TiMg3Al12 (P4/mmm) / ML-DFT (r2SCAN) / reflectivity at 450 nm 76.9 %
YCuNiRh11Au (P3m1) / ML-DFT (r2SCAN) / reflectivity at 450 nm 67.8 %
Ho3AlAs3 (C2/m) / ML-DFT (r2SCAN) / reflectivity at 450 nm 38.7 %
CdHgRu4C2 (P-3) / ML-DFT (r2SCAN) / reflectivity at 450 nm 50.5 %
Ba2CoMg (Amm2) / ML-DFT (r2SCAN) / reflectivity at 450 nm 51.8 %
ReIr2Pd (P4/mmm) / ML-DFT (r2SCAN) / reflectivity at 450 nm 67.7 %
SrNiRuGa2 (I-4m2) / ML-DFT (r2SCAN) / reflectivity at 450 nm 47.3 %
MgZrSbY (Pmmm) / ML-DFT (r2SCAN) / reflectivity at 450 nm 43.4 %
ordered Sn1.5Si0.5Zn (Cmmm) / ML-DFT (r2SCAN) / reflectivity at 450 nm 75.5 %
Pb8B4Po3 (C2/m) / ML-DFT (r2SCAN) / reflectivity at 450 nm 56.1 %
NbRh2Al3 (C2/m) / ML-DFT (r2SCAN) / reflectivity at 450 nm 49.9 %
Ba6FeAu5 (Cmmm) / ML-DFT (r2SCAN) / reflectivity at 450 nm 33.2 %